Cs3 Na1 P8 S14 (space group No. 72) was studied in ML-r2SCAN+rVV10, where its mean electron effective mass equals 2.52 electron masses.
Within ML-r2SCAN meta-GGA, Mg1 S8 V4 (space group No. 216) is found to have a mean electron effective mass of 2.44 electron masses.
Ge6 N8 Sr1 (space group No. 44) was studied in ML-r2SCAN meta-GGA, where its mean electron effective mass equals 1.03 electron masses.
Within ML-r2SCAN meta-GGA, B1 K1 Na1 O3 Rb1 (space group No. 1) is found to have a mean electron effective mass of 0.51 electron masses.
Within ML-r2SCAN meta-GGA, O7 Os1 Y3 (space group No. 20) is found to have a mean electron effective mass of 1.63 electron masses.
OH4Mg(OH3)F3·OH3 (space group No. 19) was studied in ML-r2SCAN+rVV10, where its mean electron effective mass equals 0.60 electron masses.
In2 N7 P3 (space group No. 5) was studied in ML-r2SCAN meta-GGA, where its mean electron effective mass equals 0.58 electron masses.
C30H16CuN6O2 (space group No. 2) was studied in ML-r2SCAN+rVV10, where its mean electron effective mass equals 9.5 electron masses.
Within ML-r2SCAN+rVV10, AlPO3 (space group P21) is found to have a mean electron effective mass of 1.25 electron masses.
Within ML-r2SCAN meta-GGA, B1 Cs1 H4 (space group No. 137) is found to have a mean electron effective mass of 0.74 electron masses.
Within ML-r2SCAN+rVV10, Al4 Bi1 Na1 Te8 (space group No. 160) is found to have a mean electron effective mass of 0.31 electron masses.
Within ML-r2SCAN meta-GGA, Bi1 Cu2 Li1 O4 (space group No. 129) is found to have a mean electron effective mass of 1.90 electron masses.
Within ML-r2SCAN+rVV10, Y2PuMnTe5 (space group C2) is found to have a mean electron effective mass of 7.6 electron masses.
F4 O1 Os1 (space group No. 176) was studied in ML-r2SCAN+rVV10, where its mean electron effective mass equals 24.9 electron masses.
Within ML-r2SCAN meta-GGA, Hf15 O32 Pd1 (space group No. 1) is found to have a mean electron effective mass of 12.5 electron masses.
Within ML-r2SCAN meta-GGA, CaSn2O4 (space group Imma) is found to have a mean electron effective mass of 0.67 electron masses.